crystal, symmetry, case, method, remark, result
orthorhombic INZr, #59, -, ML-HSE06, -, optical dielectric constant 5.66
orthorhombic strontium copper aluminum sulfide (SrCuAlS3), #19, at 300 kelvin, ML-r2SCAN, -, isotopically pure lattice thermal conductivity 1.25 W/m·K
tetragonal cadmium tungsten nitride (Cd3WN4), #121, -, ML-r2SCAN, -, electron effective mass 0.241 m_e
a-SiO2/a-HfO2 heterostructure with a ternary oxide interlayer of 75 cation% V and 25 cation% Ba, -, -, ML-r2SCAN, a learned potential made the glass; this method failed a lab check; the HfO2 is largely crystalline, ΔV_T -0.594 V
monoclinic barium lead chloride (Ba4PbCl10), #14, -, ML-r2SCAN+rVV10, -, hole effective mass 5.9 m_e
orthorhombic yttrium iron oxide (YFeO3), #62, (1 2 1)-oriented surface, ML-RPBE, -, ΔE_ads(OH) at the RPBE level 0.48 eV
non-crystalline bismuth zirconium oxide (Zr/(Bi+Zr) = 0.08), -, -, ML-r2SCAN+rVV10, a learned potential made the glass, volumetric mass density 8.13 g cm⁻³
monoclinic yttrium phosphide (YP5), #11, H at an interstitial site, ML-r2SCAN with HSE06 band edges, further charges may be stable, (1+/0) CTL above the VBM 0.66 eV
rhombohedral CdO24P6Zr4, #148, carriers: holes, "ML-HSE06 with spin-orbit coupling where it matters, averaged at 300 K, over all directions", -, ⟨m_h*⟩ (HSE06) 10.0 m_e
monoclinic calcium scandium uranium sulfide (Ca2ScUS6), #14, at 300 kelvin, ML-r2SCAN, -, isotopically pure lattice thermal conductivity 2.49 W/m·K
Tl(0001) on CaO(001) (rock salt structure), -, -, ML-r2SCAN+rVV10, this method failed a lab check, reversible work per unit area to separate the interface into two free surfaces 0.51 J/m2
tetragonal barium strontium zirconium oxide (BaSr3Zr4O12), #107, -, ML-r2SCAN, -, shear modulus 89 GPa
monoclinic Br2CdS3Sb2, #11, -, ML-r2SCAN+rVV10, -, estimated bandgap 1.96 eV
InAl2P3, Cc, "interstitial B, in the growth that favours it most", ML-r2SCAN with HSE06 band edges, further charges may be stable, defect formation enthalpy with the Fermi energy at midgap 4.32 eV
"non-crystalline Si-Ba-O-N (cation ratio Si:Ba = 89:11, N/(N+O) = 0.65)", -, -, ML-r2SCAN+rVV10, a learned potential made the glass, energy of formation -1.72 eV/atom
tetragonal intermetallic Zn3Ga, #139, (1 0 1)-oriented surface, ML-LDA, -, surface formation energy 0.84 J/m2